Estimates for ideal, clean interfaces

We ran estimated r2SCAN+rVV10 on ScTe (10-13) (P6_3/mmc) deposited on Bi2Se3 (0001) (R-3m) (remark: this method failed a lab check: work of separation) and found that its ideal work of separation is 1.42 J m⁻².